Predictions of a model fitted to DFT for known or invented materials:

Task: estimate the ML-HSE result for CsAgI₂ in #36.
Answer: predicted band gap 3.3 eV

Q: What does ML-r2SCAN with HSE06 band edges give for RuB₂ deposited on Si(001), with Ca segregation (remark: this method failed a lab check)?
A: The Φ_Bn is 0.3 eV.

Q: What does ML-r²SCAN give for a neutral boron-site vacancy in Sc₅B₄N₂H₂ in #166 (B-rich)?
A: The formation energy E_f is 2.7 eV.

Task: estimate the ML-r²SCAN result for the interface between Ta₃Hf and Al₂O₃, with 2 O/nm² at the interface (remark: a learned potential made the glass; this method failed a lab check).
Answer: metal gate effective work function 3.8 eV

Q: What does ML-r²SCAN give for Sr16Hf32AlPt7Au24 in Cmmm?
A: The formation energy is -0.7 eV/atom.

Q: What does ML-r2SCAN+rVV10 with HSE06 band edges give for substitutional phosphorus on the sulfur site in Ba₂ZnGe₂S₇ in #113 (remark: further charges may be stable)?
A: The trap level E_t − E_v (0/−1) is 1.5 eV.

Task: estimate the ML-r2SCAN+rVV10 result for a neutral nickel-site vacancy in NiHfS₃ in #163 (Ni-rich).
Answer: formation energy E_f 2.0 eV

Task: estimate the ML-r²SCAN result for the interface between IrAl and ZrO₂ (remark: a learned potential made the glass).
Answer: unrelaxed W_sep 2.7 J m-2

Q: What does ML-r2SCAN+rVV10 with HSE06 band edges give for substitutional sulfur on the selenium site in BaCuScTe₂Se in #63 (growth conditions giving the lowest defect formation energy) (remark: further charges may be stable)?
A: The formation energy with the Fermi level at midgap is 0.2 eV.

Task: estimate the ML-r2SCAN on a learned potential's paths result for Cd migration by the vacancy mechanism in CdTiP2 in I-42d (charge: 2, path: the easiest).
Answer: migration energy barrier 0.7 eV

Task: estimate the ML model of the study of a defect (r2SCAN, against HSE06's band edges) result for Cl on S's site in BaZnS2 in Pnma (remark: further charges may be stable).
Answer: defect formation energy at mid-gap under the most favorable growth conditions 0.2 eV

Q: What does ML-r2SCAN+U give for AgNi₂F₆ in #227 (at a temperature of 300 K)?
A: The lattice contribution to thermal conductivity in the isotopically pure limit is 3 W/(m K).

Task: estimate the ML-r²SCAN result for Mg₄SiB₂N₆ in #127.
Answer: effective mass of holes 1.2 m_0

Q: What does ML-HSE06 + spin-orbit coupling give for an In₀.₂₅Ga₀.₇₅As₀.₅Sb₀.₅/Al₀.₃₇₅In₀.₆₂₅As heterostructure, (001) orientation, at the in-plane lattice constant of InAs (remark: this method failed a lab check)?
A: The valence-band edge of In₀.₂₅Ga₀.₇₅As₀.₅Sb₀.₅ above that of In₀.₆₂₅Al₀.₃₇₅As is 0.5 eV.

Task: estimate the ML-r2SCAN+rVV10 result for Nb(110) on MoSi-ended Mo3Si(001) (A15 structure) (remark: this method failed a lab check).
Answer: interfacial work of separation 4.5 J m-2

Q: What does ML-r²SCAN give for Rb₃OBr in #221 (temperature: 300)?
A: The average LTC at 300 K excluding isotope scattering, from r2SCAN Boltzmann transport calculations is 0.7 W/(m K).